# ML estimates for real and hypothetical materials (not calculations)

[an ML model of a dielectric-dependent hybrid + spin-orbit coupling] SrHfO3/Sr0.5Pb0.5Zr0.5Sn0.5O3 heterostructure, strained to K0.5Na0.5NbO3 (001) (remark: this method failed a lab check): valence-band offset (SrHfO3 minus Sr0.5Pb0.5Zr0.5Sn0.5O3) = -1.04 eV
[ML-r2SCAN] YTa3O9 [C2/m] (remark: without LO-TO splitting): highest Γ-point phonon frequency = 928 1/cm